Q: What does ML-r²SCAN+U give for Co<sub>4</sub>Po<sub>3</sub>TeCl<sub>20</sub> (space group C2/m)?
A: The net magnetization is 0.001 μB per atom.